ML-HSE06+SOC predicts that the In0.125Ga0.875As0.9375P0.0625/gallium arsenide heterojunction grown on Ge(110) (remark: this method failed a lab check) has a valence-band edge of In0.125Ga0.875As0.9375P0.0625 above that of GaAs of 0.04 eV.

ML-r2SCAN gives the (112) surface plane of Tm3Ru3Si8 [Immm] a work function of 4.17 eV.

ML-r2SCAN+rVV10 with HSE06 band edges predicts that a lead(111)/matlockite-type bismuth oxychloride (001) stack has an n-type Schottky barrier height of -0.15 eV.

ML-r2SCAN+rVV10 gives monolayer PdSe2 on CoSi2(110) an ideal work of separation (unrelaxed) of 2.53 J m⁻².